Machine-learning estimates, not calculations

CoGe(110)/Fe<sub>3</sub>Al(100); ML-predicted r²SCAN+rVV10; work of separation per unit area: 4 J m⁻²
K(110)/KLaS<sub>2</sub>(10-14); ML-predicted r²SCAN+rVV10 (remark: this method failed a lab check: work of separation); work of separation per unit area: 0.3 J m⁻²
Cu(111)/Li<sub>2</sub>Se(111); ML-predicted r²SCAN+rVV10 (remark: this method failed a lab check: work of separation); work of separation per unit area: 0.7 J m⁻²
P63/mmc Co(0001) on Fm-3m NbN(100); ML-predicted r²SCAN+rVV10; work of separation per unit area: 2.9 J m⁻²
V<sub>2</sub>AlC(0001)/Mo<sub>5</sub>Si<sub>3</sub>(100); ML-predicted r²SCAN+rVV10; work of separation per unit area: 5.1 J m⁻²
B<sub>6</sub>P(10-11)/SnSe(100) (Pnma); ML-predicted r²SCAN+rVV10; work of separation per unit area: 1.3 J m⁻²
La<sub>2</sub>BiO<sub>2</sub>(101)/monoclinic BiVO<sub>4</sub>(110); ML-predicted r²SCAN+rVV10 (remark: this method failed a lab check: work of separation); work of separation per unit area: 1.3 J m⁻²
Hf(10-10)/SrGa<sub>4</sub>(103); ML-predicted r²SCAN+rVV10; work of separation per unit area: 2.5 J m⁻²
I4/m Nb4N5(001) on Fm-3m NaBr(100); ML-predicted r²SCAN+rVV10 (remark: this method failed a lab check: work of separation); work of separation per unit area: 0.5 J m⁻²
HgPo(100)/BP(110); ML-predicted r²SCAN+rVV10 (remark: this method failed a lab check: work of separation); work of separation per unit area: 1.2 J m⁻²
Nb<sub>4</sub>O<sub>5</sub>(201)/YPO<sub>4</sub>(100); ML-predicted r²SCAN+rVV10 (remark: this method failed a lab check: work of separation); work of separation per unit area: 1.5 J m⁻²
cubic TaN(100)/V<sub>3</sub>Ge(100); ML-predicted r²SCAN+rVV10; work of separation per unit area: 3 J m⁻²
Sb(0001)/Zn(0001); ML-predicted r²SCAN+rVV10; work of separation per unit area: 0.6 J m⁻²
TiTe<sub>2</sub>(0001)/TbZn(100); ML-predicted r²SCAN+rVV10; work of separation per unit area: 1.9 J m⁻²
LaCu<sub>2</sub>(10-11)/TbTe(100); ML-predicted r²SCAN+rVV10; work of separation per unit area: 1.3 J m⁻²
Y<sub>2</sub>C<sub>3</sub>(100)/Ga<sub>2</sub>AsP(001) [zincblende (100)]; ML-predicted r²SCAN+rVV10 (remark: this method failed a lab check: work of separation); work of separation per unit area: 1.9 J m⁻²
ZrB<sub>2</sub>(10-11)/Ra(110); ML-predicted r²SCAN+rVV10; work of separation per unit area: 1.6 J m⁻²
NbB<sub>2</sub>(10-11)/AlTaO<sub>4</sub>(010); ML-predicted r²SCAN+rVV10 (remark: this method failed a lab check: work of separation); work of separation per unit area: 1.2 J m⁻²
Lu(0001)/Co<sub>2</sub>AlSi<sub>2</sub>(0001); ML-predicted r²SCAN+rVV10; work of separation per unit area: 3.7 J m⁻²
P4/mmm MnAl(201) on Fm-3m CoSi2(110); ML-predicted r²SCAN+rVV10; work of separation per unit area: 3.6 J m⁻²
Mo<sub>5</sub>Si<sub>3</sub>(110)/NbIr(101); ML-predicted r²SCAN+rVV10; work of separation per unit area: 4.4 J m⁻²
NbGa<sub>3</sub>(112)/TaP(001); ML-predicted r²SCAN+rVV10; work of separation per unit area: 4.4 J m⁻²
P-43m Cu3TaSe4(100) on I-42d SiO2(001); ML-predicted r²SCAN+rVV10; work of separation per unit area: 0.7 J m⁻²
Fm-3m InTe(100) on P6/mmm TaB2(0001); ML-predicted r²SCAN+rVV10; work of separation per unit area: 2.4 J m⁻²